# Properties predicted by machine learning for known or invented materials

Calculations on NaTiCu3AsO8 (C2/c, no. 15) with ML-DD-RSH-CAM with spin-orbit coupling yield a predicted E_gap of 4.31 eV.
Calculations on Br on F's site in AlF3 (P4/nmm) with ML-r2SCAN with HSE06 band edges (remark: further charges may be stable) yield a charge-state transition level (+1/0) referenced to the VBM of 2.32 eV.
With ML-DFT-HSE06, we obtain for the (010) surface of Ca5(PO4)3F (P-1) (from the bulk band edges) an IP of 7.34 eV.
Calculations on Y3Zr3Pd3RhAu10 (Cm) with ML-DFT-r2SCAN yield a predicted E_gap of 0.00 eV.
With ML-r2SCAN+rVV10, we obtain for Co2NbMoS6 (C2/m, no. 12) a heat of formation of -0.78 eV/atom.
With ML-DFT-r2SCAN, we obtain for the interface between Hf3Ta and a-ZrO2 (remark: a learned potential made the glass; this method failed a lab check) a Φm,eff of 3.71 eV.
Calculations on C15H18F2O4 (P2_1, no. 4) with ML-DFT-HSE06 yield a predicted E_gap of 5.12 eV.
Calculations on amorphous Si52B30K18 oxide with ML-r2SCAN+rVV10 (remark: a learned potential made the glass) yield an E of 36.3 GPa.
With ML-r2SCAN+rVV10, we obtain for the Zr-ended ZrB2 (0001)/Cd (0001) interface (remark: this method failed a lab check) a work of separation (WoS) of 2.82 J m-2.
Calculations on the junction between Si0.03125Ge0.96875 and Si0.9375Sn0.0625, coherently strained to (001)-oriented Si0.75Ge0.25 with ML-HSE06 with spin–orbit coupling (remark: this method failed a lab check) yield a valence-band edge of the first layer above that of the second layer of 0.76 eV.
With ML-RPBE, we obtain for a (112)-oriented surface of TiCuGe2 (P4/nmm, no. 129) a DFT (RPBE) adsorption energy for H* of -0.15 eV.
With ML-r2SCAN+rVV10, we obtain for a neutral Al vacancy in ZnAl2S4 (P-42m) (Al-rich) a formation enthalpy of 6.34 eV.
Calculations on MoCr3Pd12 (P4/mmm, no. 123) with ML-DFT-r2SCAN yield a predicted E_gap of 0.00 eV.
Calculations on Li6ZrTiO8 (Cm, no. 8) with ML-DFT-HSE06 yield a heat of formation of -2.38 eV/atom.
Calculations on Ag2Cr2SnS6 (P1, no. 1) (at T = 300 K) with ML-DFT-r2SCAN yield an isotopically pure lattice thermal conductivity of 1.86 W/m-K.
Calculations on La9Al6Tl3Pd4 (Pc, no. 7) with ML-DFT-r2SCAN yield a heat of formation of -0.66 eV/atom.
Calculations on a (130)-oriented surface of NaPb4S5 (I4/m, no. 87) with ML-r2SCAN+rVV10 yield a surface formation energy of 0.40 J m-2.
With ML-DFT-r2SCAN, we obtain for Ti2MnCr2Ag (I4/mmm) a plasma frequency of 3.00 eV.
Calculations on Al4V3Si4Ag6O23 (Cm, no. 8) with ML-DFT-r2SCAN yield a predicted E_gap of 0.62 eV.
With ML-r2SCAN+rVV10, we obtain for a-Si0.55Ta0.27La0.18O2.045 (remark: a learned potential made the glass) a mass density of 4.62 g/cm^3.
With ML-r2SCAN+rVV10, we obtain for amorphous W53Zn32Sn15 oxide (remark: a learned potential made the glass) an E of 54 GPa.
With ML-DFT-r2SCAN, we obtain for amorphous Cu0.66Cr0.07P0.27 alloy (remark: a learned potential made the glass) a mass density of 6.94 g/cm^3.
Calculations on the HfN (001)/Zn (0001) interface with ML-r2SCAN+rVV10 (remark: this method failed a lab check) yield a work of separation (WoS) of 1.84 J m-2.
With ML-r2SCAN+rVV10, we obtain for MnFeTe2As5 (C2/m, no. 12) a bulk modulus of 53 GPa.